Values estimated by a neural network:

With an ML model of a dielectric-dependent hybrid + SOC, we obtain for the Ba₀.₅Sr₀.₅Zr₀.₇₅Ti₀.₂₅O₃/PbZr₀.₅Sn₀.₅O₃ heterojunction, pseudomorphic on LaScO₃(001) (remark: this method failed a lab check) an electron barrier from the first layer into the second of -0.28 eV. Calculations on Ba0.5Ca0.5ZrO3/LaScO3 on Ba0.5Pb0.5SnO3(001) with an ML model of a dielectric-dependent hybrid + SOC (remark: this method failed a lab check) yield an electron barrier from the first layer into the second of 1.06 eV. With an ML model of a dielectric-dependent hybrid + SOC, we obtain for the KTa₀.₂₅Nb₀.₇₅O₃/Ba₀.₅Sr₀.₅ZrO₃ heterojunction, pseudomorphic on BaSnO₃(001) (remark: this method failed a lab check) an electron barrier from the first layer into the second of 2.18 eV. Calculations on β-Al1.25In0.25Ga0.5O3/β-Al1.5Ga0.5O3 on β-In0.25Ga1.75O3(010) with an ML model of a dielectric-dependent hybrid + SOC (remark: this method failed a lab check) yield an electron barrier from the first layer into the second of 0.66 eV. With an ML model of a dielectric-dependent hybrid + SOC, we obtain for the β-Al₀.₂₅In₀.₅Ga₁.₂₅O₃/β-Al₀.₇₅In₀.₂₅GaO₃ heterojunction, pseudomorphic on β-Al₀.₅Ga₁.₅O₃(010) (remark: this method failed a lab check) an electron barrier from the first layer into the second of 0.88 eV. Calculations on the β-Al₀.₇₅In₀.₂₅GaO₃/β-(Al₀.₇₅In₀.₂₅)₂O₃ heterojunction, pseudomorphic on β-Al₀.₇₅In₀.₅Ga₀.₇₅O₃(010) with an ML model of a dielectric-dependent hybrid + SOC (remark: this method failed a lab check) yield an electron barrier from the first layer into the second of 0.32 eV. With an ML model of a dielectric-dependent hybrid + SOC, we obtain for the SrGeO₃/BiAl₀.₅Ga₀.₅O₃ heterojunction, pseudomorphic on SrTiO₃(001) (remark: this method failed a lab check) an electron barrier from the first layer into the second of 1.54 eV. Calculations on the β-Al₀.₇₅In₀.₅Ga₀.₇₅O₃/β-(Al₀.₇₅In₀.₂₅)₂O₃ heterojunction, pseudomorphic on β-Ga₂O₃(2̄01) with an ML model of a dielectric-dependent hybrid + SOC (remark: this method failed a lab check) yield an electron barrier from the first layer into the second of 0.81 eV. Calculations on the KNbO₃/YLuO₃ heterojunction, pseudomorphic on KTaO₃(001) with an ML model of a dielectric-dependent hybrid + SOC (remark: this method failed a lab check) yield an electron barrier from the first layer into the second of 3.77 eV. Calculations on SrSnO3/BiAlO3 on GdScO3(001) with an ML model of a dielectric-dependent hybrid + SOC (remark: this method failed a lab check) yield an electron barrier from the first layer into the second of -0.54 eV. With an ML model of a dielectric-dependent hybrid + SOC, we obtain for the NaSbO₃/CaHf₀.₂₅Sn₀.₇₅O₃ heterojunction, pseudomorphic on SrGeO₃(001) (remark: this method failed a lab check) an electron barrier from the first layer into the second of 2.31 eV. Calculations on the PbTiO₃/LaScO₃ heterojunction, pseudomorphic on KTa₀.₅Sb₀.₅O₃(001) with an ML model of a dielectric-dependent hybrid + SOC (remark: this method failed a lab check) yield an electron barrier from the first layer into the second of 2.76 eV. With an ML model of a dielectric-dependent hybrid + SOC, we obtain for the β-AlGaO₃/β-(In₀.₁₂₅Ga₀.₈₇₅)₂O₃ heterojunction, pseudomorphic on β-AlGaO₃(2̄01) (remark: this method failed a lab check) an electron barrier from the first layer into the second of -1.00 eV. With an ML model of a dielectric-dependent hybrid + SOC, we obtain for the NaTa₀.₂₅Sb₀.₇₅O₃/SrSnO₃ heterojunction, pseudomorphic on KTaO₃(001) (remark: this method failed a lab check) an electron barrier from the first layer into the second of 0.69 eV. With an ML model of a dielectric-dependent hybrid + SOC, we obtain for the CaZr₀.₇₅Ti₀.₂₅O₃/KNbO₃ heterojunction, pseudomorphic on LaAl₀.₇₅In₀.₂₅O₃(001) (remark: this method failed a lab check) an electron barrier from the first layer into the second of -1.83 eV. Calculations on the β-Al₀.₅In₀.₂₅Ga₁.₂₅O₃/β-Al₀.₇₅In₀.₂₅GaO₃ heterojunction, pseudomorphic on β-In₀.₂₅Ga₁.₇₅O₃(2̄01) with an ML model of a dielectric-dependent hybrid + SOC (remark: this method failed a lab check) yield an electron barrier from the first layer into the second of 0.24 eV.